Surrogate-model predictions

CdF2(110)/Tl2PtCl6(110) junction by surrogate r2SCAN+rVV10 → work of separation 0.33 J m-2
P63mc BeO(11-20) on Pnma SrCaSi(001) by surrogate r2SCAN+rVV10 → work of separation 0.57 J m-2
Dy(10-10)/K2SO4(001) junction by surrogate r2SCAN+rVV10 (remark: this method failed a lab check: work of separation) → work of separation 0.78 J m-2
Pm-3m Sc3InN(100) on I-43d Cu15Si4(100) by surrogate r2SCAN+rVV10 → work of separation 2.82 J m-2